Machine-learning estimates, not calculations

compound & symmetry & case & functional & remark & result \\
\hline
rock-salt MgO & - & Ge on Mg's site next to Ge on Mg's site & ML-predicted HSE06 & - & binding energy of the pair in charge state 0 0.56 eV \\
sphalerite ZnTe & - & C on Zn's site next to interstitial H & ML-predicted HSE06 & - & binding energy (positive if they attract) (between neutral defects) 2.36 eV \\
bixbyite In2O3 & - & Li_i defect paired with F substituting for O at nearest-neighbour distance & ML-HSE06 & - & charge-neutral pair binding energy -0.35 eV \\
C & Fd-3m & Na interstitial beside S substituting for C & ML-HSE06 & - & binding energy evaluated at the conduction band's bottom 3.01 eV \\
wurtzite GaN & P63mc & Ge at a site normally held by Ga immediately neighbouring Mn at an interstitial site & ML-HSE06 & - & binding energy (positive if they attract) (Fermi level at mid-gap) -0.5 eV \\
wurtzite BeO & P63mc & substitutional Hf on the Be site directly beside the Ni interstitial & estimated HSE06 & - & pair binding energy at total charge -2 2.4 eV \\
4H-SiC & - & Ga_Si-Ti_C pair & ML-HSE06 & - & binding energy (positive if they attract) (Fermi level at mid-gap) 0.3 eV \\
zinc-blende GaAs & F-43m & complex of the Hf_Ga substitutional defect and a vacancy left by a missing Ga atom at nearest-neighbour separation & surrogate HSE06 & shallow levels aren't counted & CBM-referenced depth of ε(0/-1) 1.14 eV \\
monoclinic HfO2 & - & one Zr atom in place of a host Hf atom immediately neighbouring a single Ag atom replacing Hf & surrogate HSE06 & shallow levels aren't counted & -2/-3 thermodynamic level (from VBM) 2.02 eV \\
TaC & Fm-3m & Y on C moving with a neighbouring V_C, rock-salt & ML-estimated r2SCAN & - & migration barrier 4.13 eV \\
Ge & - & Si on the Ge site paired with a Ge vacancy, q = -2, diamond-cubic & estimated r2SCAN & - & rate-limiting migration barrier 1.19 eV \\
CdTe & F-43m & Ge(Cd) diffusing via V(Cd), q = 0, zinc-blende & ML-r2SCAN & - & migration barrier 1.73 eV \\
α-Al2O3 & - & Be in place of one Al atom next to a La atom occupying an Al site & ML-predicted HSE06 & shallow levels aren't counted & ε(+1/0) above the valence band maximum 1.2 eV \\
zinc-blende ZnSe & F-43m & Ge occupying one Zn site as a nearest neighbour of an interstitial H atom & surrogate HSE06 & shallow levels aren't counted & +3/+1 thermodynamic level (from VBM) 0.5 eV \\
bulk 2H-MoS2 & - & Mn at a site normally held by Mo and a single Cl atom replacing S on neighbouring sites & estimated HSE06 & - & Fermi-level-dependent binding energy at the conduction band's bottom 0.44 eV \\
β-Ga2O3 & C2/m & C at a site normally held by O immediately neighbouring Fe at a site normally held by Ga & ML-estimated HSE06 & - & pair binding energy at total charge 0 0.02 eV \\
InGaZnO4 & P2/m & one Zn atom in place of a host Ga atom immediately neighbouring a single Sc atom replacing Zn, an ordered alloy & estimated HSE06 & shallow levels aren't counted & +1/0 thermodynamic level (from VBM) 0.27 eV \\
beta-Si3N4 & - & nearest-neighbour configuration of the Sn_Si substitutional defect and Ti on the Si sublattice & ML-estimated HSE06 & - & binding energy in the neutral charge state -0.02 eV \\
Hf0.5Zr0.5O2 in hafnia's polar orthorhombic form, with Hf and Zr in alternate (001) planes & - & first-neighbour pair formed by substitutional Li on the Zr site and a single Sc atom replacing Hf & ML-HSE06 & - & neutral complex dissociation energy 1.02 eV \\
silicon & - & interstitial Co paired with interstitial Cl at nearest-neighbour distance & surrogate HSE06 & - & energy gain upon Cl_i(+1) + Co_i(+1) → Cl_i–Co_i(+2) 0.01 eV \\
GaSb & F-43m & 0 state of interstitial Be atoms, zinc-blende & estimated r2SCAN & - & migration barrier 0.62 eV \\
GeO2 & P42/mnm & mobile interstitial Co with charge 0, rutile & surrogate r2SCAN & - & migration barrier 0.28 eV \\
Cu2O & Pn-3m & S in place of one O atom next to Te on the O site & ML-predicted HSE06 & shallow levels aren't counted & CBM-referenced depth of ε(+2/+1) 1.76 eV \\
In0.5Ga0.5As, with In and Ga in alternate (001) planes (the real alloy is mostly random) & - & complex of Mn substituting for In and N on the As site & ML-estimated HSE06 & - & binding energy of the complex formed via Mn_In(-1) + N_As(0) → Mn_In–N_As(-1) 0.11 eV \\
SnO & - & K in interstitial configuration in charge state +1, tetragonal & ML-predicted r2SCAN & - & migration barrier 0.58 eV \\
GaP & - & Si interstitial in the 0 charge state, zinc-blende & ML-predicted r2SCAN & - & rate-limiting migration barrier 0.77 eV \\
hexagonal La2O3 & - & Ge in place of one La atom next to a Sn atom occupying a La site & ML-predicted HSE06 & - & stabilization energy of the pair in Ge_La(-3) + Sn_La(-1) → Ge_La–Sn_La(-4) 0.23 eV \\
α-quartz SiO2 & P3221 & nearest-neighbour configuration of the N-on-O substitution and the P_O substitutional defect & ML-predicted HSE06 & shallow levels aren't counted & thermodynamic +1/0 level above the valence band 2.89 eV \\
orthorhombic Si2N2O & - & substitutional B on the Si sublattice paired with a Li interstitial & ML-estimated HSE06 & - & binding energy for B_Si(-1) + Li_i(+1) → B_Si–Li_i(0) 1.28 eV \\
rhombohedral LaAlO3 & - & Mo on La's site next to interstitial K & ML-HSE06 & - & binding energy associated with Mo_La(-2) + K_i(+1) + e⁻ → Mo_La–K_i(-2) 1.06 eV \\
zinc-blende SiGe & F-43m & single Sb atom replacing Si and Co on the Ge sublattice side by side, an ordered alloy & surrogate HSE06 & shallow levels aren't counted & +1/0 level relative to the VBM 0.31 eV \\
bulk 2H-WS2 & - & 1NN complex of the C interstitial with H at an interstitial site & ML-estimated HSE06 & shallow levels aren't counted & (0/-1) level measured from the valence band maximum 0.88 eV \\